Estimates for ideal, clean interfaces

R3̄m KPrO₂(0001) with an I4/mcm Mo₅Si₃(100) overlayer by estimated r2SCAN+rVV10 (remark: this method failed a lab check: work of separation) -> work of separation 0.6 J/m²
Pm3̄m VIr₃(111) with a C2/m TaTe₂(201̄) overlayer by estimated r2SCAN+rVV10 -> work of separation 1.5 J/m²
Fm3̄m SnTe(100) with a P6₃/mmc Mo₂GaC(0001) overlayer by estimated r2SCAN+rVV10 (remark: this method failed a lab check: work of separation) -> work of separation 2.9 J/m²
Os(0001) deposited on Mg-ended KMgF₃(001) by estimated r2SCAN+rVV10 (remark: this method failed a lab check: a work of adhesion's change between two substrates) -> work of separation 0.6 J/m²
Pm-3m ScPd3(110) on Fm-3m BaO(100) by estimated r2SCAN+rVV10 (remark: this method failed a lab check: work of separation) -> work of separation 1.7 J/m²
Fm3̄m Co₂FeAl(100) with a R32 Ni₃Se₂(011̄2) overlayer by estimated r2SCAN+rVV10 -> work of separation 2.6 J/m²
P4/mmm Ca₃BN₃(110) with a P6₂22 NbGe₂(101̄1) overlayer by estimated r2SCAN+rVV10 (remark: this method failed a lab check: work of separation) -> work of separation 1.6 J/m²
Pnma Co₂Si(001) with a P6₃/mmc Ti₂AlN(0001) overlayer by estimated r2SCAN+rVV10 -> work of separation 4.9 J/m²
Cmcm ZrGe₂(010) with an I4₁/amd YSi₂(103) overlayer by estimated r2SCAN+rVV10 -> work of separation 2.4 J/m²
Fd3̄m Bi₂Ir₂O₇(100) with a Pnnm CuSe₂(010) overlayer by estimated r2SCAN+rVV10 -> work of separation 0.7 J/m²
Pnma SnSe(100) with a Pn3̄m Cu₂O(110) overlayer by estimated r2SCAN+rVV10 -> work of separation 1.2 J/m²
I4̄2m V₃S(110) with a Fd3̄m TiW(111) [bcc (111)] overlayer by estimated r2SCAN+rVV10 -> work of separation 3.9 J/m²
I4/mmm Rb₂CaH₄(001) with a P4/mmm NbRu(110) overlayer by estimated r2SCAN+rVV10 (remark: this method failed a lab check: work of separation) -> work of separation 1 J/m²
Fm3̄m NiSi₂(111) with a Cmcm CrB(111) overlayer by estimated r2SCAN+rVV10 -> work of separation 3 J/m²
P2₁/m Ir₄Si₅(100) with an I4₁md NbAs(001) overlayer by estimated r2SCAN+rVV10 -> work of separation 3.7 J/m²
C2/c LuNbO₄(221̄) with a R3̄m SrSn₂As₂(0001) overlayer by estimated r2SCAN+rVV10 (remark: this method failed a lab check: work of separation) -> work of separation 0.5 J/m²
I4̄2d CuInTe₂(001) with a Pm3̄m RuAl(100) overlayer by estimated r2SCAN+rVV10 (remark: this method failed a lab check: work of separation) -> work of separation 2.9 J/m²
Sr(001) deposited on Mo₂N(001) by estimated r2SCAN+rVV10 (remark: this method has passed no lab check, and failed one on pairs that react) -> work of separation 1.6 J/m²
Cmcm TiSi₂(010) with a P4/mmm TiAl(001) overlayer by estimated r2SCAN+rVV10 -> work of separation 4.9 J/m²
P4̄2₁c Pd₄S(001) with a C2/c Ta₆S(101̄) overlayer by estimated r2SCAN+rVV10 -> work of separation 4.4 J/m²
Fm3̄m BaF₂(111) with an I4/m Zr₅Te₄(110) overlayer by estimated r2SCAN+rVV10 (remark: this method failed a lab check: work of separation) -> work of separation 0.7 J/m²
Pmmn TaNi₃(010) with a P6/mmm LaCu₂(101̄1) overlayer by estimated r2SCAN+rVV10 -> work of separation 3.5 J/m²
V(110) deposited on MoSi₂(110) by estimated r2SCAN+rVV10 (remark: this method has passed no lab check, and failed one on pairs that react) -> work of separation 4.9 J/m²
R-3m Sb(0001) on R-3m KLuS2(10-14) by estimated r2SCAN+rVV10 (remark: this method failed a lab check: work of separation) -> work of separation 0.4 J/m²